Calculated results with some random noise added

According to approximate HSE06, a nearest-neighbor Cu_i–La_Hf pair in monoclinic HfO2 (P2_1/c) has a (0/2-) thermodynamic transition level above the valence band edge of 4.81 eV.